Formula	Symmetry	Method	Bare plasma frequency ωpl [eV]
Zr4Cu3Zn	Pmm2, No. 25	ML-r2SCAN meta-GGA	2.8
NaCa2C6S2	R3m, No. 160	ML-r2SCAN meta-GGA	3.2